To the reader: each result here is what a machine-learned model estimates the named functional would give, not a calculation or measurement. Some random noise has been added.

For a N_O-C_i pair in hexagonal lanthanum oxide, estimated HSE06 hybrid DFT gives the binding energy (positive if they attract) (between neutral defects) as 3.3 eV.
Checked the estimated HSE06 hybrid DFT binding energy (positive if they attract) (between neutral defects) for F on Te's site next to interstitial C in ZnTe (F-43m) and got 2.1 eV.
The short answer is that the estimated HSE06 hybrid DFT pair binding energy for neutral defects (energy cost of separating the pair) for the Al_{In}–Zr_{i} complex in monoclinic IGZO (#10, ordered alloy phase) is 1.6 eV.
The value we adopt for the estimated HSE06 hybrid DFT E$_b$ for neutral pair from neutral constituents (energy cost of separating the pair) of the vacancy-Pd pair (Va$_{O}$–Pd$_{Si}$) in HfSiO$_4$ (I4$_1$/amd, no. 141) is 6.3 eV.
With estimated HSE06 hybrid DFT, the binding energy (positive if they attract) (between neutral defects) for Be on Hf's site next to Cr on Zr's site in HfZrO4 (Pc, an ordered alloy) is about 1.5 eV.
